Machine-learning estimates, not calculations

Formula & Space group & System & Theory & Result \\
\hline
wurtzite AlN & - & Li on Al's site next to Mn on Al's site & ML-estimated HSE06 & complex binding energy, Li_Al(0) + Mn_Al(+2) → Li_Al–Mn_Al(+2) 0.47 eV \\
4H-SiC & - & nearest-neighbor pair of interstitial chromium and arsenic at a silicon site & ML-estimated HSE06 & energy released by the reaction As_Si(+1) + Cr_i(-1) → As_Si–Cr_i(0) 0.72 eV \\
monoclinic HfO2 & P21/c & Hf occupying one O site in the first coordination shell of the In_Hf substitutional defect & ML-predicted HSE06 & binding energy of the complex formed via Hf_O(+2) + In_Hf(-1) → Hf_O–In_Hf(+1) 1.57 eV \\
beta-Ga2O3 & - & As_Ga-In_Ga complex & ML-HSE06 & binding energy (positive if they attract) (As_Ga(+2) + In_Ga(0) → As_Ga–In_Ga(+2)) 0.05 eV \\
Hf0.5Zr0.5O2 in hafnia's polar orthorhombic form, with Hf and Zr in alternate (001) planes & - & Ge on Zr's site next to W on Hf's site & surrogate HSE06 & energy released by the reaction Ge_Zr(-2) + W_Hf(-4) → Ge_Zr–W_Hf(-6) -0.66 eV \\
monoclinic ZrO2 & - & nearest-neighbor pair of a Fe_i interstitial and a N_O substitution & ML-HSE06 & energy gain upon N_O(+2) + Fe_i(+3) → N_O–Fe_i(+5) -0.47 eV \\
bulk hexagonal BN & - & Cl on N's site next to Si on N's site & ML-estimated HSE06 & binding energy (positive if they attract) (Fermi level at the valence band's top) -1.38 eV \\
quartz-type GeO2 & - & Ti substituting for Ge next to a single Ag atom replacing Ge & ML-predicted HSE06 & energy released by the reaction Ag_Ge(0) + Ti_Ge(0) → Ag_Ge–Ti_Ge(0) 0.59 eV \\
silicon & - & S on Si's site next to interstitial Fe & estimated HSE06 & binding energy with pair and constituents neutral 0.96 eV \\
wurtzite ZnO & - & nearest-neighbor pair of copper replacing a zinc atom and silver at a zinc site & ML-estimated HSE06 & binding energy (positive if they attract) (Ag_Zn(+1) + Cu_Zn(0) → Ag_Zn–Cu_Zn(+1)) 0.25 eV \\
α-Al2O3 & R-3c & extra Li atom between lattice sites immediately neighbouring an interstitial Na atom & ML-HSE06 & binding energy (positive if they attract) (Fermi level at the valence band's top) -0.22 eV \\